Surrogate-model predictions

Within ML-estimated r²SCAN+rVV10, Pm-3m BaSnO3(110) covered by P6_3/mmc AuSn(10-11) (remark: this method failed a lab check: work of separation) is found to have a work per unit area to separate the interface into two free surfaces of 1.45 J m-2.
Within ML-estimated r²SCAN+rVV10, P-6m2 MoC(10-10) covered by P4/mmm CuAu(101) is found to have a work per unit area to separate the interface into two free surfaces of 2.78 J m-2.
Within ML-estimated r²SCAN+rVV10, Pna2_1 CdP2(100) covered by P6_3/mmc Hf(0001) (remark: this method failed a lab check: work of separation) is found to have a work per unit area to separate the interface into two free surfaces of 2.19 J m-2.
Within ML-estimated r²SCAN+rVV10, Pm-3m HfRu(110) covered by P-3m1 Co2AlSi2(11-20) is found to have a work per unit area to separate the interface into two free surfaces of 4.37 J m-2.
P-3m1 HfS2(0001) on Immm Li2PdO2(001) was studied in ML-estimated r²SCAN+rVV10, where its work per unit area to separate the interface into two free surfaces equals 0.44 J m-2.
Within ML-estimated r²SCAN+rVV10, F-43m InP(111)B covered by P-42_1m BaSe3(101) is found to have a work per unit area to separate the interface into two free surfaces of 0.95 J m-2.
Within ML-estimated r²SCAN+rVV10, P2_1/c As2Se3(010) covered by Fm-3m Ni(100) (remark: this method failed a lab check: work of separation) is found to have a work per unit area to separate the interface into two free surfaces of 2.04 J m-2.
Within ML-estimated r²SCAN+rVV10, P6/mmm TiB2(10-12) covered by Fm-3m La(111) is found to have a work per unit area to separate the interface into two free surfaces of 3.52 J m-2.